These calculated values have been blurred a little, so none is exact.

This section concerns the ML phosphorene/Zn (10-10) interface, whose Wad (unrelaxed) in approximate r2SCAN+rVV10 is 0.6 J m-2.
Our approximate r2SCAN meta-GGA estimate of the W_sep (unrelaxed) for a crystalline TiWN2 electrode on HfSiO4 (remark: a learned potential made the glass) is 1.62 J m-2.
Note that the approximate r2SCAN meta-GGA W_sep (unrelaxed) for a largely disordered Tl3Hf electrode on ZrO2 (remark: a learned potential made the glass) is about 1.15 J m-2.
With exchange and correlation described by approximate r2SCAN+rVV10, the Wad (unrelaxed) for the ML MoTe2/W (110) interface is about 1.37 J m-2.
Going by approximate r2SCAN meta-GGA, the W_sep (unrelaxed) for a crystalline CrTi electrode on ZrO2 (remark: a learned potential made the glass) should be 4.74 J m-2.
The approximate r2SCAN meta-GGA result for the W_sep (unrelaxed) of a Fe3Hf electrode on HfO2 (remark: a learned potential made the glass) is about 2.98 J m-2.
The approximate r2SCAN meta-GGA result for the W_sep (unrelaxed) of crystalline Ti3AlN4 on amorphous ZrO2 with 7 O/nm² between them (remark: a learned potential made the glass) is 5.2 J m-2.
Approximate r2SCAN meta-GGA predicts the W_sep (unrelaxed) for an Al3Hf electrode on ZrO2 (remark: a learned potential made the glass) to be 2.4 J m-2.
Turning to the ML α-In2Se3 (tetrahedral In down)/IrTe2 interface, the approximate r2SCAN+rVV10 Wad (unrelaxed) amounts to about 0.10 J m-2.
Within the approximate r2SCAN meta-GGA approximation, the W_sep (unrelaxed) for a largely disordered PtY electrode on Al2O3, with 2 O/nm² at the interface (remark: a learned potential made the glass) takes the value about 3.69 J m-2.
In the approximate r2SCAN meta-GGA description of a largely disordered IrLu electrode on Al2O3, with 2 O/nm² at the interface (remark: a learned potential made the glass), the W_sep (unrelaxed) is about 3.82 J m-2.
Our approximate r2SCAN meta-GGA estimate of the W_sep (unrelaxed) for crystalline Os on amorphous HfSiO4 with 7 O/nm² between them (remark: a learned potential made the glass) is 0.3 J m-2.
Method: approximate r2SCAN meta-GGA; property: W_sep (unrelaxed); structure: a crystalline Pt3Nb electrode on ZrO2, with 4.5 O/nm² at the interface (remark: a learned potential made the glass); value: about 3.15 J m-2.
With approximate r2SCAN meta-GGA, the W_sep (unrelaxed) for an In3Pt electrode on SiO2 (remark: a learned potential made the glass) is about 0.3 J m-2.
Question: For a PtY electrode on ZrO2 (remark: a learned potential made the glass), what is the W_sep (unrelaxed) in approximate r2SCAN meta-GGA? Answer: about 3.40 J m-2.
With approximate r2SCAN meta-GGA, the W_sep (unrelaxed) for an AlNi electrode on ZrO2 (remark: a learned potential made the glass) is about 2.04 J m-2.
